# Approximate values from a learned model for real and hypothetical materials

formula & space group & functional & remark & highest phonon wavenumber at q = 0 (without LO–TO splitting) [cm^-1] \\
\hline
Mg$_{3}$TeSe$_{2}$ & Immm & ML-r2SCAN+rVV10 & without LO-TO splitting & 251 \\
AlMgSiH & P3m1 & ML-r2SCAN & without LO-TO splitting & 1256 \\
K3Tl2Ge10Cl25 & R3 & ML-r2SCAN+rVV10 & without LO-TO splitting & 328 \\
HfAsPS$_{2}$O$_{8}$ & P1 & ML-r2SCAN & without LO-TO splitting & 1220 \\
BeAl2Te4 & I-4 & ML-r2SCAN & without LO-TO splitting & 426 \\
Bi6O8Te & R-3 & ML-r2SCAN & without LO-TO splitting & 586 \\
FrOH & Pnma & ML-r2SCAN & without LO-TO splitting & 3597 \\
NaAcOBr2 & P4/nmm & ML-r2SCAN & without LO-TO splitting & 465 \\
CrLa$_{2}$O$_{6}$ & I$\bar{4}$2m & ML-r2SCAN & without LO-TO splitting & 915 \\
Te2Mo3W3O24 & P2/m & ML-r2SCAN+U & without LO-TO splitting & 1050 \\
ordered MnZn$_{4}$Se$_{2.5}$S$_{2.5}$ & Pmc2$_{1}$ & ML-r2SCAN & without LO-TO splitting & 321 \\
PrRbSe$_{2}$ & R$\bar{3}$m & ML-r2SCAN+rVV10 & without LO-TO splitting & 172 \\
HfPbSi$_{2}$O$_{7}$ & C2 & ML-r2SCAN & without LO-TO splitting & 1040 \\
InPdSr$_{4}$ & F$\bar{4}$3m & ML-r2SCAN & without LO-TO splitting & 141 \\
LaKTe$_{4}$ & P4/nbm & ML-r2SCANh & without LO-TO splitting & 183 \\
Sc$_{4}$Cu$_{4}$K$_{2}$S$_{9}$ & C2/m & ML-r2SCANh & without LO-TO splitting & 372 \\
GaBiS$_{3}$ & Ama2 & ML-r2SCAN+rVV10 & without LO-TO splitting & 366 \\
Mg2Sc3GeB6 & P-62c & ML-r2SCAN & without LO-TO splitting & 820 \\
AlLuO$_{3}$ perovskite & - & ML-r2SCANh & without LO-TO splitting & 738 \\
Sn$_{4}$Ag$_{6}$Cd$_{3}$Ca$_{3}$Se$_{16}$ & I$\bar{4}$ & ML-r2SCAN & without LO-TO splitting & 246 \\
Sn$_{11}$Y$_{14}$SrSe$_{34}$ & Cmcm & ML-r2SCAN+rVV10 & without LO-TO splitting & 229 \\
NbLaO$_{4}$ & C2/c & ML-PBEsol+U & without LO-TO splitting & 800 \\
Ho3CuGeO7 & P63, no. 173 & ML-r2SCAN & without LO-TO splitting & 785 \\
Ca$_{2}$B$_{8}$O$_{15}$H$_{2}$ & P$\bar{1}$ & ML-r2SCAN0 & without LO-TO splitting & 3536 \\
BeCaSi$_{2}$Sb$_{4}$ & I$\bar{4}$ & ML-r2SCAN & without LO-TO splitting & 420 \\
SeS & Fm$\bar{3}$m & ML-r2SCAN+rVV10 & without LO-TO splitting & 227 \\
ScBO$_{3}$ & P$\bar{6}$2c & ML-r2SCAN & without LO-TO splitting & 1312 \\
NiCdO$_{2}$ & R$\bar{3}$m & ML-r2SCAN+U & without LO-TO splitting & 491 \\
Cu$_{3}$La$_{3}$Sr$_{8}$O$_{17}$ & P$\bar{1}$ & ML-r2SCAN+U & without LO-TO splitting & 630 \\
Mg14ZnFeO16 & Pmmm & ML-r2SCAN+U & without LO-TO splitting & 633 \\
Tm$_{2}$SeO$_{10}$Te$_{2}$ & C2/m & ML-r2SCAN & without LO-TO splitting & 958 \\
W4Se5S3 & R3m & ML-r2SCAN+rVV10 & without LO-TO splitting & 424 \\